Rough figures, taken from calculations and perturbed at random

crystal & case & theory & migration barrier Em in the [0 0 1] direction [eV] \\
\hline
α-quartz germanium oxide & interstitial Cr (Cr_i) diffusion, q=+2, unpaired electrons: 4 & approximate hybrid DFT (HSE06) & 0.19 \\